Learned estimates of DFT results for real and hypothetical materials (not calculations).

1. Ir$_3$Ag$_2$Au$_3$ in Cmcm: ML-r²SCAN formation enthalpy 0.12 eV atom⁻¹
2. TiMn$_6$Al$_5$ in Immm: ML-r²SCAN formation enthalpy -0.29 eV atom⁻¹
3. InAlSb$_2$ in R3m, Mn$_{\mathrm{Sb}}$: ML-r²SCAN+rVV10 with HSE06 band edges (remark: further charges may be stable) (0/-) acceptor level above the valence band 0.14 eV
4. Y$_3$GaTe$_6$ in Cmc2$_1$: ML-r²SCAN predicted band gap 1.07 eV
5. PbAu$_2$F$_8$ in I422: ML-HSE predicted band gap 3.72 eV
6. bilayer Ti$_3$Se$_2$: ML-r²SCAN+rVV10 (remark: this method failed a lab check) W$_{sep}$ 0.464 J m⁻²
7. Ca$_3$ZnPtO$_6$ in R$\bar{3}$c, (11$\bar{2}$0) face, from the bulk band edges: ML-HSE valence band maximum below the vacuum level 4.52 eV
8. Bi$_2$Sb in C2/m: ML-r²SCAN shear modulus 15.5 GPa
9. Co$_6$C$_3$Cl$_4$O$_9$F$_2$ in P2$_1$/m: ML-r²SCAN+U+rVV10 electron effective mass m* 36 m_0
10. amorphous Si$_{0.76}$Hf$_{0.17}$Ti$_{0.07}$O$_2$: ML-r²SCAN+rVV10 (remark: a learned potential made the glass) Young modulus 69 GPa
11. Sr4ZrP4 in P-421c, temperature: 300: ML-r²SCAN+rVV10 κ$_L$ (avg., isotopically pure, 300 K, r2SCAN-BTE) 2.22 W/m-K
12. Ag3ScS3 in R-3: ML-r²SCAN shear modulus 19.8 GPa